Machine-learning estimates, not calculations

rutile SnO2 (P42/mnm, #136), complex formed by a Si-on-Sn substitution and a Sn vacancy
functional: ML-predicted hybrid DFT (HSE06)
pairing energy for (Si(Sn)–V(Sn)) (q = +1) formed from Si(Sn) (q = +1) + V(Sn) (q = 0) (positive means attraction): 1.54 eV

diamond-cubic Ge (Fd-3m), N on Ge's site next to Te on Ge's site
functional: surrogate hybrid DFT (HSE06)
pairing energy for Fermi level at the valence band maximum (positive means attraction): 1.08 eV

rhombohedral LaAlO3, complex formed by an O-on-La antisite and a Re-on-Al substitution
functional: ML-hybrid DFT (HSE06)
pairing energy for (O(La)–Re(Al)) (q = -3) formed from O(La) (q = -3) + Re(Al) (q = 0) (positive means attraction): 1.94 eV

beta-Ga2O3, complex formed by Co in an interstitial position and interstitial Ga
functional: estimated hybrid DFT (HSE06)
pairing energy for (Co(i)–Ga(i)) (q = +4) formed from Co(i) (q = +1) + Ga(i) (q = +3) (positive means attraction): -0.97 eV

2H-MoS2 (P63/mmc, #194), complex formed by a F-on-S substitution and an In-on-Mo substitution
functional: ML-estimated hybrid DFT (HSE06)
pairing energy for (F(S)–In(Mo)) (q = -2) formed from F(S) (q = 0) + In(Mo) (q = -2) (positive means attraction): 0.92 eV

anatase (TiO2), complex formed by H in an interstitial position and vanadium in an interstitial position
functional: surrogate hybrid DFT (HSE06)
pairing energy for (H(i)–vanadium(i)) (q = +3) formed from H(i) (q = +1) + vanadium(i) (q = +2) (positive means attraction): -0.12 eV

tetragonal GeO2, complex formed by a Sn-on-Ge substitution and a Ge vacancy
functional: ML-estimated hybrid DFT (HSE06)
pairing energy for (Sn(Ge)–V(Ge)) (q = +1) formed from Sn(Ge) (q = 0) + V(Ge) (q = 0) + h⁺ (positive means attraction): 0.67 eV

3C-SiC, diffusion of the Ti(C)-V(C) complex, 1- charge state
functional: ML-DFT (r2SCAN)
migration barrier: 4.68 eV

C54 TiSi2, diffusion of the Se(Ti)-V(Ti) complex
functional: ML-DFT (r2SCAN)
migration barrier: 3.91 eV

zinc-blende GaSb (F-43m), Te on Sb's site next to interstitial H
functional: surrogate hybrid DFT (HSE06)
remark: shallow levels aren't counted
charge-state transition level (2+/0) referenced to the VBM: 0.05 eV

alpha-quartz SiO2 (P3221), Sb on Si's site next to interstitial Na
functional: ML-predicted hybrid DFT (HSE06)
pairing energy for (Sb(Si)–Na(i)) (q = +2) formed from Sb(Si) (q = +1) + Na(i) (q = +1) (positive means attraction): -1.1 eV

rocksalt TiC, diffusion of the Pd(Ti)-V(Ti) complex
functional: ML-predicted DFT (r2SCAN)
migration barrier: 4.79 eV

bixbyite In2O3 (Ia-3, #206), complex formed by a S-on-O substitution and a Si-on-O substitution
functional: ML-estimated hybrid DFT (HSE06)
remark: shallow levels aren't counted
charge-state transition level (+/0) referenced to the VBM: 2.22 eV

GaN, complex formed by interstitial Ga and interstitial Ga
functional: ML-hybrid DFT (HSE06)
remark: shallow levels aren't counted
charge-state transition level (5+/4+) referenced to the VBM: 0.84 eV

zinc-blende SiGe (F-43m), C on Si's site next to interstitial Na, an ordered alloy
functional: ML-predicted hybrid DFT (HSE06)
remark: shallow levels aren't counted
charge-state transition level (+/−) referenced to the VBM: 1.05 eV

hexagonal BN, Al interstitial migration, 1- charge state
functional: ML-predicted DFT (r2SCAN)
migration barrier: 0.3 eV

α-Al2O3 (R-3c, #167), complex formed by an Ag-on-Al substitution and Co in an interstitial position
functional: ML-estimated hybrid DFT (HSE06)
remark: shallow levels aren't counted
charge-state transition level (2+/+) referenced to the VBM: 0.85 eV

hexagonal La2O3 (P-3m1), Fe on La's site next to N on O's site
functional: surrogate hybrid DFT (HSE06)
remark: shallow levels aren't counted
charge-state transition level (2−/3−) referenced to the VBM: 4.89 eV

AlN, complex formed by a Ga-on-Al substitution and a Ga-on-N substitution
functional: ML-estimated hybrid DFT (HSE06)
remark: shallow levels aren't counted
charge-state transition level (3+/2+) referenced to the VBM: 0.94 eV

ferroelectric orthorhombic HfO2, complex formed by a W-on-Hf substitution and a Zr-on-Hf substitution
functional: estimated hybrid DFT (HSE06)
remark: shallow levels aren't counted
charge-state transition level (3−/4−) referenced to the VBM: 5.4 eV

hafnon (HfSiO4), complex formed by a La-on-Hf substitution and a Mg-on-Hf substitution
functional: ML-predicted hybrid DFT (HSE06)
pairing energy for Fermi level at the valence band maximum (positive means attraction): 0.32 eV

zincblende BAs, diffusion of the Be(B)-V(B) complex, neutral charge state
functional: surrogate hybrid DFT (HSE06)
migration barrier: 3.66 eV

cubic Y2O3, complex formed by Cu in an interstitial position and Ni in an interstitial position
functional: surrogate hybrid DFT (HSE06)
pairing energy for (Cu(i)–Ni(i)) (q = -2) formed from Cu(i) (q = -1) + Ni(i) (q = -1) (positive means attraction): 0.34 eV

ordered Hf0.5Zr0.5O2 (Pc, #7), complex formed by a Li-on-Zr substitution and a Ta-on-Hf substitution, an ordered alloy
functional: surrogate hybrid DFT (HSE06)
remark: shallow levels aren't counted
charge-state transition level (3−/4−) referenced to the VBM: 5.46 eV